Estimated by a model fitted to DFT

ML-predicted r2SCAN run on TiSi2, Y_Ti–V_Ti complex, C54 finished: kinetic barrier to long-range diffusion = 4.01 eV
surrogate HSE06 run on 4H-SiC, Te_Si-Co_i complex (remark: shallow levels aren't counted) finished: +3/+2 thermodynamic level (from VBM) = 1.31 eV
ML-predicted r2SCAN run on GeO2 [P42/mnm], Pd(i)(+2), rutile finished: energy barrier for diffusion (excluding formation) = 1.04 eV
surrogate HSE06 run on sinoite (Si2N2O), In_Si-S_N complex finished: neutral complex dissociation energy = 5.63 eV
ML-HSE06 run on HfSiO4 [I41/amd], substitutional phosphorus on the silicon sublattice paired with a chlorine interstitial finished: reaction energy gain for P_Si(+1) + Cl_i(0) → P_Si–Cl_i(+1) = 0.31 eV
ML-predicted HSE06 run on cubic CaF2, extra H atom between lattice sites in the first coordination shell of O at an interstitial site finished: neutral binding energy = 3.51 eV
ML-HSE06 run on theta-Al2O3 [C2/m], first-neighbour pair formed by substitutional W on the Al site and the H_i defect (remark: shallow levels aren't counted) finished: +2/+1 charge-state transition energy above the VBM = 3.03 eV
estimated HSE06 run on zinc-blende ZnS, nitrogen in place of one sulfur atom paired with the zinc vacancy finished: binding energy of the complex formed via N_S(0) + v_Zn(+1) → N_S–v_Zn(+1) = 1.4 eV
ML-HSE06 run on α-quartz SiO2, interstitial Be atom next to one Re atom in place of a host Si atom (remark: shallow levels aren't counted) finished: ε(+3/+2) − E_V = 2.11 eV
estimated r2SCAN run on fcc Au, Co_Au–V_Au complex finished: kinetic barrier to long-range diffusion = 0.56 eV
ML-HSE06 run on wurtzite ZnO, P substituting for O paired with one Na atom in place of a host Zn atom at nearest-neighbour distance finished: energy released by the reaction Na_Zn(-1) + P_O(+3) + 2 h⁺ → Na_Zn–P_O(+4) = 4.16 eV
ML-r2SCAN run on Si3N4 [P63/m], Ta in interstitial configuration carrying total charge +3, β-phase finished: migration enthalpy = 0.99 eV
estimated HSE06 run on zinc-blende InP, complex of substitutional Ge on the In sublattice and O replacing a P atom (remark: shallow levels aren't counted) finished: transition level for +2/+1 relative to the VBM = 0.68 eV
surrogate HSE06 run on wurtzite AlN, nearest-neighbor pair of interstitial H and C at an Al site finished: complex binding energy with E_F at the valence band's top = 0.89 eV
ML-HSE06 run on β-Ga2O3, In occupying one Ga site as a nearest neighbour of one Mo atom in place of a host Ga atom finished: binding energy for all-neutral constituents = 0 eV
estimated HSE06 run on wurtzite GaN [P63mc], O substituting for N next to interstitial Be finished: pair binding energy for a Fermi level at the valence band's top = -1.23 eV